ML estimates for possibly hypothetical materials (not calculations):

ML-DFT-r2SCAN predicts that Cu3Nb4Rh (R-3m, #166) has a volumetric mass density of 9 g cm⁻³. ML-DFT-r2SCAN predicts that Fe2Mn3Os (P63/mmc, #194) has a volumetric mass density of 10 g cm⁻³. ML-r2SCAN+rVV10 gives ordered Cs0.5Rb0.375K0.125F (P4/mbm, #127) a volumetric mass density of 4.3 g cm⁻³. ML-DFT-r2SCAN predicts that SrTe5Y4 (C2/m, #12) has a volumetric mass density of 5.9 g cm⁻³. ML-r2SCANh gives Se8SnTl4 (R3m, #160) a volumetric mass density of 6.9 g cm⁻³. ML-DFT-r2SCAN predicts that Ca2Nb2Ga2Sn4Pt (P-3m1) has a volumetric mass density of 7.2 g cm⁻³. ML-DFT-r2SCAN gives Rh3PdPt4 (Pm) a volumetric mass density of 17 g cm⁻³. ML-DFT-r2SCAN gives CsO5UV (C2/c, #15) a volumetric mass density of 5.8 g cm⁻³. ML-r2SCAN+U gives Ni15O48Si17 (P1, #1) a volumetric mass density of 3.9 g cm⁻³. ML-DFT-r2SCAN predicts that Bi2Cs4Mg (R-3m, #166) has a volumetric mass density of 4.2 g cm⁻³. ML-r2SCANh predicts that Mo3O12Sc2 (Pba2, #32) has a volumetric mass density of 3.4 g cm⁻³. ML-DFT-r2SCAN gives GeN4Nb2 (Pnnm, #58) a volumetric mass density of 6.5 g cm⁻³.